Estimates, from a fitted model

For each compound: ML-estimated bulk modulus [GPa]; ML-estimated Debye temperature θ_D [K]; ML-estimated volume per atom [Å³]; ML-estimated hardness [GPa]; ML-estimated thermal conductivity [W/(m K)]
TlZn2: 50 144 19.74 1.03 32.9
LaP2Ir2: 173 302 17.38 8.3 11.3
Cr1.96Se2.9S0.1: 65 285 19.45 4.37 2.44
MnSbMgF: 51 278 19.06 2.64 3.53
Sr2FeSO6: 102 402 12.69 5.4 2.29
NaLa2SbO6 (P21/c, monoclinic): 102 409 13.81 5.5 2.36
Zr6Tl3BO15: 116 367 14.25 6.9 1.54
Sm4Ga16Ru3: 92 329 18.34 3.75 23.5
Mg0.66Fe1.34SiO4: 139 586 10.48 8.0 3.02
Nb5Te3.95S0.05: 85 254 21.6 4.04 4.46
Ca0.06Ti0.94: 97 384 18.35 2.54 12.5
Re2Ca5 (Pbca, orthorhombic): 36.0 220 30.9 1.57 6.5
Cr2WS6: 45.5 294 17.70 4.45 19.8
Zr0.97Nb0.03: 91 267 23.2 1.53 17.1
Zn0.25Co2.75O4: 230 547 9.27 13.4 9.5
Pm-3m SnRh3: 213 320 15.09 3.09 22.9
BaLiSmGe3O9: 86 389 14.30 6.2 1.73
Sr2MnAl0.2Ga0.8O5: 127 440 13.36 8.2 3.00
EuNiSn (P63mc, hexagonal): 59 209 22.6 3.09 8.2
Ti3H0.28As0.72N2: 205 640 11.30 9.1 12.3
Sr7Bi3Sb3TeO22: 130 381 14.53 6.6 1.23
Mg0.5Mn0.5GeN2: 161 573 11.94 11.8 12.5
Zn0.95Fe0.05Se: 64 268 22.7 1.58 7.0
Zr2Ru: 136 260 19.45 4.27 19.4